# Values estimated by a neural network for materials that may not exist (not first-principles results)

With ML-r2SCAN, we obtain for the (1 0 0) facet of Ba2GaZn7 [P-4m2, No. 115] an adsorption energy of O by r2SCAN of -1.53 eV.